Estimates, from a fitted model

# ML-estimated band gap [electron-volts]; ML-estimated bulk modulus [GPa]; ML-estimated average volume per atom [Å³ per atom]
Na3Al0.06Ga0.94Se3 (sodium aluminum gallium selenide) is 2.75 24.3 25.5
Li2SiPbS4 is 2.65 46.3 20.1
PrSBr is 3.11 45.2 27.7
ErHg4As4.6F1.4 is 0.71 57 22.7
SrCl1.96F0.04 is 7.55 35.9 27.7
Ga1.96Co0.04O3 (gallium cobalt oxide) (C2/m) is 4.42 193 10.46
LaAgSSe is 2.08 58 24.3
Ni1.1Ga1.8Ti0.03Ge0.07O4 is 3.81 195 10.17
EuAg2GeSe4 is 1.76 40.2 25.2
GaSe0.12Te0.88 is 1.56 33.5 29.2
KTa0.8V0.2O3 is 3.15 139 13.44
Ni0.99Mn0.01O (nickel manganese oxide) is 3.76 190 9.09
S0.08Te0.92Sr2O5 is 4.01 104 14.12